# Values estimated by a neural network for possibly hypothetical materials

Within ML-r²SCAN shifted to the HSE06 gap, Na3In3TeS8 (space group I-4m2) is found to have a refractive index n in the crystallographic c direction at λ = 589 nm of 2.73.
Hf2S12Sn7 (space group P6_3/m) was studied in ML-r²SCAN shifted to the HSE06 gap + SOC, where its refractive index n in the crystallographic c direction at λ = 589 nm equals 3.90.
Within ML-r²SCAN+rVV10 shifted to the HSE06 gap, Br6InPbSc (space group P-31c) is found to have a refractive index n in the crystallographic c direction at λ = 589 nm of 2.18.
ClF2Gd (space group Cmcm) was studied in ML-r²SCAN+U shifted to the HSE06 gap, where its refractive index n in the crystallographic c direction at λ = 589 nm equals 1.74.
Within ML-r²SCAN+U shifted to the HSE06 gap, Co2Cu2Fe2Ni4O12Si (space group Cc) is found to have a refractive index n in the crystallographic c direction at λ = 589 nm of 2.35.
Within ML-r²SCAN+rVV10 shifted to the HSE06 gap, In2S8Zn5 (space group I-4m2) is found to have a refractive index n in the crystallographic c direction at λ = 589 nm of 2.48.
BiEu2La12O26Ta (space group P2_1/c) was studied in ML-r²SCAN shifted to the HSE06 gap, where its refractive index n in the crystallographic c direction at λ = 589 nm equals 2.03.
Within ML-r²SCAN+rVV10 shifted to the HSE06 gap, Br2Cl4Cs2Hf (space group I4/mmm) is found to have a refractive index n in the crystallographic c direction at λ = 589 nm of 1.85.
AsBa2Li2Sb (space group P-6m2) was studied in ML-r²SCAN+rVV10 shifted to the HSE06 gap, where its refractive index n in the crystallographic c direction at λ = 589 nm equals 3.67.
Cu2F8InK (space group I422) was studied in ML-r²SCAN shifted to the HSE06 gap, where its refractive index n in the crystallographic c direction at λ = 589 nm equals 1.51.
Within ML-r²SCAN shifted to the HSE06 gap, BaF5Ni (space group P4/mmm) is found to have a refractive index n in the crystallographic c direction at λ = 589 nm of 1.72.
Within ML-r²SCAN+rVV10 shifted to the HSE06 gap, AgGeTe4Y (space group I-4) is found to have a refractive index n in the crystallographic c direction at λ = 589 nm of 3.90.